Estimated by a model fitted to DFT

Q: What does ML-predicted DFT-HSE06 give for Ta incorporated on the Ca sublattice complexed with Ga incorporated on the F sublattice (Ta<sub>Ca</sub>–Ga<sub>F</sub>) in fluorite calcium fluoride?
A: The E<sub>bind</sub> for Ga<sub>F</sub><sup>-1</sup> + Ta<sub>Ca</sub><sup>-2</sup> ⇌ (Ga<sub>F</sub>-Ta<sub>Ca</sub>)<sup>-3</sup> (positive if bound) is 1.06 eV.

Task: estimate the surrogate DFT-HSE06 result for Na at an interstitial site complexed with Cu at an interstitial site (Na<sub>i</sub>–Cu<sub>i</sub>) in 2H-molybdenum disulphide (space group P6<sub>3</sub>/mmc).
Answer: E<sub>bind</sub> for neutral defects (positive if bound) 0.66 eV

Task: estimate the estimated DFT-r2SCAN result for migration of the N<sub>Si</sub>–V<sub>Si</sub> pair in silicon carbide (space group F-43m) (3C, q=0).
Answer: migration barrier 6.2 eV

Task: estimate the ML-DFT-HSE06 result for Na at an interstitial site complexed with a substitutional S impurity (Na<sub>i</sub>–S<sub>Si</sub>) in silicon (remark: shallow levels aren't counted).
Answer: double donor level (+1/+2) above E<sub>v</sub> 0.09 eV

Task: estimate the ML-estimated DFT-HSE06 result for Zn incorporated on the Si sublattice complexed with Sn incorporated on the Ge sublattice (Zn<sub>Si</sub>–Sn<sub>Ge</sub>) in zinc-blende SiGe (space group F-43m) (ordered alloy phase) (remark: shallow levels aren't counted).
Answer: acceptor level (-1/0) above E<sub>v</sub> 0.17 eV

Task: estimate the ML-DFT-HSE06 result for Ti incorporated on the W sublattice complexed with Ag incorporated on the W sublattice (Ti<sub>W</sub>–Ag<sub>W</sub>) in 2H-tungsten diselenide.
Answer: E<sub>bind</sub> for neutral defects (positive if bound) 0.65 eV

Task: estimate the ML-predicted DFT-HSE06 result for N at an interstitial site complexed with Zn incorporated on the Si sublattice (N<sub>i</sub>–Zn<sub>Si</sub>) in alpha-quartz silica (space group P3<sub>2</sub>21).
Answer: E<sub>bind</sub> for neutral defects (positive if bound) 4.02 eV

Q: What does estimated DFT-HSE06 give for interstitial N diffusion in YAG (space group Ia-3d) (garnet, q=+1)?
A: The migration barrier is 1.48 eV.

Task: estimate the estimated DFT-HSE06 result for K on B's site next to interstitial Co in h-BN (space group P63/mmc) (remark: shallow levels aren't counted).
Answer: donor level (0/+1) below E<sub>c</sub> 3.4 eV

Task: estimate the ML-DFT-HSE06 result for interstitial O complexed with Zn incorporated on the Zr sublattice (O<sub>i</sub>–Zn<sub>Zr</sub>) in HZO (space group Pc) (ordered alloy phase).
Answer: E<sub>bind</sub> for Zn<sub>Zr</sub><sup>-2</sup> + O<sub>i</sub><sup>-2</sup> ⇌ (Zn<sub>Zr</sub>-O<sub>i</sub>)<sup>-4</sup> (positive if bound) -0.07 eV

Task: estimate the ML-DFT-r2SCAN result for interstitial Ta diffusion in yttrium oxyfluoride (space group R-3m) (rhombohedral, q=+2).
Answer: migration barrier 1.89 eV

Q: What does ML-predicted DFT-HSE06 give for Lu on Hf's site next to a vacancy of Hf in monoclinic HfO2 (space group P21/c)?
A: The E<sub>bind</sub> for n-type limit, E<sub>F</sub> = E<sub>c</sub> (positive if bound) is -0.67 eV.

Task: estimate the surrogate DFT-HSE06 result for Hf on Ga's site next to Mg on Ga's site in wurtzite GaN (space group P63mc).
Answer: E<sub>bind</sub> for neutral defects (positive if bound) 3.61 eV

Task: estimate the ML-DFT-HSE06 result for B on Ge's site next to interstitial Fe in α-quartz GeO2 (space group P3121).
Answer: E<sub>bind</sub> for B<sub>Ge</sub><sup>-1</sup> + Fe<sub>i</sub><sup>+2</sup> ⇌ (B<sub>Ge</sub>-Fe<sub>i</sub>)<sup>+1</sup> (positive if bound) 2.93 eV

Q: What does ML-estimated DFT-HSE06 give for Be at an interstitial site complexed with a substitutional Mo impurity (Be<sub>i</sub>–Mo<sub>C</sub>) in carbon (space group Fd-3m)?
A: The E<sub>bind</sub> for Mo<sub>C</sub><sup>+2</sup> + Be<sub>i</sub><sup>+1</sup> ⇌ (Mo<sub>C</sub>-Be<sub>i</sub>)<sup>+3</sup> (positive if bound) is -1.36 eV.

Task: estimate the ML-DFT-HSE06 result for a vacancy of Ga next to interstitial O in β-Ga2O3 (space group C2/m).
Answer: E<sub>bind</sub> for neutral defects (positive if bound) 2.35 eV